Estimated by a model fitted to DFT

According to ML-HSE06, an As atom occupying a B site paired with a C atom at an interstitial site in cubic BN (remark: shallow levels aren't counted) has a ε(+2/+1) above the valence band maximum of 2.07 eV.

According to ML-HSE06, the Sr_Ga-V_Ga pair in zinc-blende GaP has a reaction energy gain for Sr_Ga(-1) + v_Ga(0) → Sr_Ga–v_Ga(-1) of 1.15 eV.

According to ML-estimated HSE06, a nearest-neighbor pair of P in place of one Ge atom and O replacing a Ge atom in diamond-cubic Ge (Fd-3m) (remark: shallow levels aren't counted) has a ε(0/-1) above the valence band maximum of 0.52 eV.

At the estimated HSE06 level, an extra Li atom between lattice sites adjacent to the F_N substitutional defect in wurtzite GaN shows a binding energy with the Fermi level at mid-gap of -1.01 eV.

At the surrogate HSE06 level, a complex of the Ga monovacancy and one Ba atom in place of a host Ga atom at nearest-neighbour separation in ZB GaAs shows a binding energy of the 0 complex of 1.68 eV.

According to ML-HSE06, W on Cd's site next to interstitial N in zinc-blende CdTe (F-43m) (remark: shallow levels aren't counted) has an energy of the 0/-1 transition above the valence band top of 1.34 eV.

According to ML-HSE06, diffusing Mo interstitials, q = +3 in zinc-blende BAs has a rate-limiting migration barrier of 2.83 eV.

At the ML-HSE06 level, the nearest-neighbour pair of a vacancy on the O sublattice and one Cu atom in an interstitial position in bixbyite In2O3 shows a binding energy (positive if they attract) (Fermi level at mid-gap) of -0.52 eV.